{"formula": "Ba3La", "sg": "Cmmm, No. 65", "xc": "ML-r²SCAN", "mean atomic volume [Å³ per atom]": 51.6}
{"formula": "SrLa3Ga4Ni8O21", "sg": "Pm", "xc": "ML-r2SCAN+U", "stiffness coefficient c33 [GPa]": 289}